Ni₄₇Al₂₈P₂₅ glass / ML-DFT-r2SCAN (remark: a learned potential made the glass) / formation energy: -0.48 eV/atom
amorphous Al76Ni18Si6 oxide / ML-DFT-r2SCAN (remark: a learned potential made the glass) / static dielectric constant: 8.8
Al₂SbPC₄ in #115 / ML-DFT-HSE06 / electronic permittivity: 7.01
P2/c ScNbO₄(010) with a C2/m HgCdO₂(111̄) overlayer / ML-r2SCAN+rVV10 with HSE06 band edges / valence offset (film less substrate): 0.96 eV
GeTeSe in #142, neutral Se-site vacancy, Se-rich / ML-r2SCAN+rVV10 / formation energy: 1.40 eV
Cu11As in P4/mmm, (113) surface / ML-DFT-r2SCAN / work function: 4.77 eV
amorphous B₂O₃-SiO₂-ZnO-HfO₂ (25.5 mol% SiO₂, 21.3 mol% ZnO and 11.3 mol% HfO₂, balance B₂O₃) / ML-DFT-r2SCAN (remark: a learned potential made the glass) / static dielectric constant: 5.62
La3PtSn in Pnma, neutral Sn vacancy, Sn-rich / ML-DFT-r2SCAN / formation energy: 2.96 eV
Pd₂Au₂Al in #139 / ML-DFT-r2SCAN / plasma frequency: 6.76 eV
chalcopyrite BeSiP₂, Cr-on-Si substitution / ML-r2SCAN+rVV10 with HSE06 band edges (remark: further charges may be stable) / transition level above valence band (+1/0): 0.28 eV
R3̄c IrF₃(011̄2) on a F4̄3m ZnSe(110) substrate / ML-r2SCAN+rVV10 (remark: this method failed a lab check) / work of separation: 1.31 J/m²
Pm3̄m TmMg(100) on an I4/mcm CuAl₂(110) substrate / ML-r2SCAN+rVV10 (remark: this method failed a lab check) / work of separation: 2.85 J/m²
TlAl₃(BO₃)₄ in #167 / ML-r2SCAN+rVV10, averaged at 300 K / mean hole mass: 4.1 mₑ
CuGa₂/F-terminated diamond(110) / ML-r2SCAN with HSE06 band edges (remark: this method failed a lab check) / electron barrier: 0.82 eV
R3̄m RbTbSe₂(101̄4) with a Fm3̄m PbF₂(110) overlayer / ML-r2SCAN+rVV10 with HSE06 band edges (remark: 4f levels left out) / valence offset (film less substrate): -2.86 eV
Lu4Sc2Ta3N11 in I4/m / ML-r2SCAN, quasi-harmonic to first order / mean linear thermal expansion at 300 K by r2SCAN: 7.4 10⁻⁶/K
amorphous Si₀.₄₂Al₀.₃₉Y₀.₁₉OxNy (N/(N+O) = 0.32) / ML-r2SCAN+rVV10 (remark: a learned potential made the glass) / Young's modulus: 140 GPa
Ba₂Pb₂CuFeO₆ in #30 / ML-r2SCAN+U / electron effective mass: 0.99 m_e
Ti₃ZnCuPd₁₂Au₇ in #38 / ML-DFT-r2SCAN / shear modulus: 55 GPa
Rb₃TaO₄ in #194 / ML-DFT-r2SCAN / shear modulus: 11.4 GPa
interface of β-Ga₀.₇₅Al₁.₂₅O₃ with β-Ga₀.₅Al₁.₅O₃, coherently strained to (2̄01)-oriented β-Al₀.₇₅Ga₁.₂₅O₃ / an ML model of a dielectric-dependent hybrid with spin–orbit coupling (remark: this method failed a lab check) / hole barrier from the first layer into the second: 0.09 eV
Ga(010) on BaO(001) (rock salt structure) / ML-r2SCAN+rVV10 (remark: this method failed a lab check) / work of separation: 0.81 J/m²
YScO3/SrTi0.25Ge0.75O3 on LaInO3(001) / an ML model of a dielectric-dependent hybrid with spin–orbit coupling (remark: this method failed a lab check) / electron barrier from the first layer into the second: -2.63 eV
Ca₂Ni₁₄SbP₈Pt₇ in #12 / ML-DFT-r2SCAN / formation energy: -0.57 eV/atom